Surrogate-model predictions

ML-estimated r2SCAN+rVV10 predicts that tetragonal BaTiO3 (110) on orthorhombic Ta3N5 (110) has a separation work of 1.56 J m-2.
ML-estimated r2SCAN+rVV10 gives cubic RbCl (100) on cubic Li2AgSb (100) a separation work of 0.51 J m-2.
ML-estimated r2SCAN+rVV10 predicts that Sb (0001)/Pd-terminated PdCoO2 (0001) (delafossite type) (remark: this method has passed no lab check, and failed one on pairs that react) has an ideal work of separation (W_sep) of 2.61 J m-2.
ML-estimated r2SCAN+rVV10 gives hexagonal Nb2AlC (0001) on trigonal IrGe4 (0001) a separation work of 4.24 J m-2.
ML-estimated r2SCAN+rVV10 gives hcp Er (10-10) on orthorhombic V6Si5 (011) a separation work of 3.19 J m-2.
ML-estimated r2SCAN+rVV10 predicts that tetragonal TaO2 (100) on WC-type ZrTe (10-11) has a separation work of 1.93 J m-2.
ML-estimated r2SCAN+rVV10 gives tetragonal BaNb7O9 (001) on cubic RbAu (100) (remark: this method failed a lab check: work of separation) a separation work of 0.8 J m-2.
ML-estimated r2SCAN+rVV10 predicts that cubic ScPtSb (110) on cubic GaSb (110) has a separation work of 1.87 J m-2.
ML-estimated r2SCAN+rVV10 gives Pm-3m TiTc(100) on P4/mbm Ta3B2(110) a separation work of 5.57 J m-2.
ML-estimated r2SCAN+rVV10 predicts that orthorhombic SrNbO3 (100) on hexagonal TaB2 (0001) has a separation work of 2.86 J m-2.
ML-estimated r2SCAN+rVV10 predicts that P42/nmc HfO2(101) on Pna21 ZnGeN2(100) has a separation work of 1.83 J m-2.
ML-estimated r2SCAN+rVV10 gives trigonal Pr2O3 (0001) on rhombohedral RbSmO2 (10-11) a separation work of 0.73 J m-2.
ML-estimated r2SCAN+rVV10 predicts that F-43m InSb(110) on Pm-3m Ca3SnO(110) has a separation work of 1.27 J m-2.
ML-estimated r2SCAN+rVV10 predicts that hexagonal NbSi2 (10-11) on hexagonal ZrB2 (10-11) has a separation work of 3.59 J m-2.
ML-estimated r2SCAN+rVV10 predicts that P-3m1 Nd2O2Se(01-11) on Fm-3m K2Se(110) has a separation work of 0.47 J m-2.
ML-estimated r2SCAN+rVV10 gives Pt(001) on PbWO4(001) (scheelite structure) (remark: this method failed a lab check: a work of adhesion's change between two substrates) an ideal work of separation (W_sep) of 0.84 J m-2.
ML-estimated r2SCAN+rVV10 predicts that monoclinic Ba2Bi2O5 (100) on orthorhombic InS (100) has a separation work of 0.42 J m-2.
ML-estimated r2SCAN+rVV10 predicts that kagome CoSn (0001) on hexagonal BaAgP (11-20) (remark: this method failed a lab check: work of separation) has a separation work of 2.22 J m-2.
ML-estimated r2SCAN+rVV10 predicts that tetragonal ZrO2 (101) on trigonal La2O2Se (0001) has a separation work of 1.47 J m-2.
ML-estimated r2SCAN+rVV10 gives R-3c Zr3O(0001) on F-43m GaAs(110) (remark: this method failed a lab check: work of separation) a separation work of 2.82 J m-2.
ML-estimated r2SCAN+rVV10 gives cubic FeSi (110) on cubic InSb (110) a separation work of 2 J m-2.
ML-estimated r2SCAN+rVV10 gives orthorhombic Pd3S (001) on tetragonal PdHg (101) a separation work of 1.97 J m-2.
ML-estimated r2SCAN+rVV10 predicts that cubic Sr3SnO (110) on cubic Laves phase YNi2 (110) has a separation work of 1.98 J m-2.
ML-estimated r2SCAN+rVV10 gives hexagonal LaCu2 (10-11) on zircon-type TaBO4 (110) (remark: this method failed a lab check: work of separation) a separation work of 1.23 J m-2.
ML-estimated r2SCAN+rVV10 predicts that rhombohedral PtTe (0001) on cubic TiRu (100) has a separation work of 2.37 J m-2.
ML-estimated r2SCAN+rVV10 gives P6/mmm YCu5(0001) on R-3 NiTiO3(0001) (remark: this method failed a lab check: work of separation) a separation work of 2.39 J m-2.
ML-estimated r2SCAN+rVV10 predicts that CsCl-type NdHg (110) on orthorhombic PtGe2 (010) has a separation work of 2.09 J m-2.
ML-estimated r2SCAN+rVV10 predicts that bcc Nb (100) on trigonal CaI2 (0001) (remark: this method failed a lab check: work of separation) has a separation work of 0.41 J m-2.
ML-estimated r2SCAN+rVV10 predicts that P63/mmc Ti2InN(0001) on 6H SiC(0001)B (remark: this method failed a lab check: work of separation) has a separation work of 6.37 J m-2.
ML-estimated r2SCAN+rVV10 predicts that cubic TbHg (110) on pyrochlore La2Zr2O7 (110) (remark: this method failed a lab check: work of separation) has a separation work of 1.22 J m-2.
ML-estimated r2SCAN+rVV10 predicts that FeB-type ZrGe (010) on monoclinic Ta6S (100) has a separation work of 3.2 J m-2.
ML-estimated r2SCAN+rVV10 predicts that Pd (001)/ZnWO4 (010) (wolframite type) (remark: this method failed a lab check: a work of adhesion's change between two substrates) has an ideal work of separation (W_sep) of 0.96 J m-2.